- β-Al0.75In0.5Ga0.75O3/β-AlGaO3 on β-In0.25Ga1.75O3(−201): an ML model of a dielectric-dependent hybrid + spin-orbit coupling (remark: this method failed a lab check) valence band discontinuity ΔE_v (positive if higher in β-Al0.75In0.5Ga0.75O3) 0.35 eV
- monoclinic CoNb2S6 (space group C2/m): ML-r2SCAN+rVV10 formation energy from the elements -0.93 eV/atom
- orthorhombic K2Zn3SiAs4 (space group Ibam), neutral missing K atom (v(K)), μ_K at the K-rich limit: ML-r2SCAN+rVV10 formation energy 2.24 eV
- HfTe2 contact to monolayer GeS: ML-r2SCAN+rVV10 with HSE06 band edges (remark: this method failed a lab check) Φ_Bn 1.72 eV
- orthorhombic Sr4As2O(001) (space group Cmce), from the bulk band edges: ML-HSE06 ionization potential 3.37 eV
- monoclinic BaCaB2O5 (space group P2_1/c): ML-r2SCAN r2SCAN electronic dielectric constant 2.92
- trigonal Ti10Pd6C (space group P-31m), pair of Pd_Ti and Ti_Pd antisite defects, charge: 0: ML-r2SCAN close anti-site pair energy 0.90 eV
- non-crystalline Co78P14Y8: ML-r2SCAN (remark: a learned potential made the glass) density 7.72 g/cm³